These calculated values have been blurred a little, so none is exact.

The approximate DFT (r2SCAN) data give the unrelaxed work of separation for the crystalline TaYN₂/a-ZrO₂ interface, interfacial oxygen 2 nm⁻² (remark: a learned potential made the glass) as about 4.58 J/m².
Within the approximate r2SCAN+rVV10 with HSE06 band edges approximation, the valence offset (film less substrate) for InF₃(011̄2) with a Mg₂Ge(110) overlayer takes the value 6.28 eV.
Note on Zr_Al–Ca_Al in α-Al₂O₃: binding energy (positive if they attract) (between neutral defects) with approximate hybrid DFT (HSE06) is 6.02 eV.
We consider Te_Si at the GaP/Si(001) heterointerface (1.69×10¹⁴ atoms/cm²), for which the approximate DFT (r2SCAN) energy relative to the main interface site (in place of Si, in the interior of Si) is 0.26 eV.
Approximate hybrid DFT (HSE06) predicts the binding energy (positive if they attract) (between neutral defects) for Mg_Si–B_Si in β-Si₃N₄ to be about 1.40 eV.
